Neural-network predictions for materials that may not exist (not calculations)

1. Ca2Ru5Sn3 (Ibam), (121) surface: ML-r²SCAN E_vac − EF 3.94 eV
2. Sc₃Al (P6₃/mmc, No. 194), (0001)-oriented surface: ML-r²SCAN E_vac − EF 3.74 eV